Estimates for ideal, clean interfaces

Calculations on Nb3S4(10-10) on Sc2Se3(001) with ML-estimated r2SCAN+rVV10 (remark: this method failed a lab check: work of separation) yield a work of separation of 1.1 J/m².
With ML-estimated r2SCAN+rVV10, we obtain for MoP(10-11) on Hf3AlN(010) a work of separation of 5 J/m².
Calculations on PrPt2(100) on RuB2(001) with ML-estimated r2SCAN+rVV10 yield a work of separation of 3.3 J/m².
With ML-estimated r2SCAN+rVV10, we obtain for Imm2 Cu2GeTe3(010) on I-42d AgGaSe2(101) (remark: this method failed a lab check: work of separation) a work of separation of 0.4 J/m².